* Ba2ZnNbO6 (space group Fm-3m): ML-r²SCAN compression modulus 136 GPa
* Cs2Li7Sb3 (space group Cmcm): ML-r²SCAN+rVV10 compression modulus 20 GPa
* CsLiMgH4 (space group P21): ML-r²SCAN compression modulus 18 GPa
* Ge2TeSe2 (space group Cc): ML-r²SCAN+rVV10 compression modulus 12 GPa
* ScCr2O6 (space group P1): ML-r²SCAN+U compression modulus 115 GPa
* Mg4Al4Zn6Cu15Pd6 (space group Cmm2): ML-r²SCAN compression modulus 131 GPa
* NaMgBO3 (space group Pbca): ML-r²SCAN compression modulus 79 GPa
* Ca3SnBi4 (space group Pmn21): ML-r²SCAN+rVV10 compression modulus 36 GPa